Values estimated by a neural network for materials that may not exist (not first-principles results).

With ML-r²SCAN with HSE06 band edges, we obtain for an oxygen self-interstitial (Oᵢ) in copper germanate (CuGeO₃) in No. 161 (at the defect's most favorable μ limit) (remark: further charges may be stable) a ΔEf(q = -1) with the Fermi energy at the VBM of 5.82 eV.